According to ML-r²SCAN, apatite-type Sr5(VO4)3Br has a formation enthalpy of -3.12 eV/atom.
At the ML-r²SCAN with HSE06's shift level, amorphous As21Sb24Te33Se22 (remark: a learned potential made the glass; this method failed a lab check) shows a predicted band gap energy by the Tauc method of 0.85 eV.
At the ML-r²SCAN+rVV10 level, bilayer V2AgS4 (remark: this method failed a lab check) shows an interlayer separation energy of 0.438 J/m2.
According to ML-r²SCAN, the (210) facet of TlBiP2S7 (space group P2_1/c, no. 14) has an E_vac − E_VBM of 6.23 eV.
According to ML-r²SCAN+rVV10 with HSE06 band edges, Fd-3m ZrMo2(100) on P41212 SiO2(001) (remark: this method failed a lab check) has an n-type barrier height of 2.66 eV.
At the ML-HSE06 level, LiLaMgWO6 (space group C2/m, no. 12) shows a formation enthalpy of -2.74 eV/atom.
At the ML model of the study of adsorption in HSE06+D4 (starting from r²SCAN's structures) level, the (010) facet of V5Mo2W5 (space group C2/m, no. 12) shows a ΔE_O* (HSE06+D4) of -2.66 eV.
According to ML-r²SCAN, the (201) facet of Ca2SnSe4 (space group Pbam, no. 55) has an E_vac − E_VBM of 5.20 eV.
According to ML-r²SCAN, Se/K site exchange in K2B2Se3O10 (space group Pnma, no. 62) (charge: 0) has a formation energy of a close antisite pair of 3.29 eV.
According to ML-HSE06, amorphous Ge25Sb12S63 (remark: a learned potential made the glass) has a predicted Eg (without band tails) of 2.83 eV.
According to an ML model of a dielectric-dependent hybrid + SOC, the β-Ga2O3–β-Al1.25In0.5Ga0.25O3 heterointerface, pseudomorphic on β-Al1.5In0.25Ga0.25O3(010) (remark: this method failed a lab check) has a conduction band offset (β-Al1.25In0.5Ga0.25O3 relative to β-Ga2O3) of 0.35 eV.
At the ML-HSE06 + SOC level, the aluminum–ZnSSe (56.25% Se) heterointerface, pseudomorphic on GaAs(001) (remark: this method failed a lab check) shows a conduction band offset (ZnS0.4375Se0.5625 relative to Al) of -0.04 eV.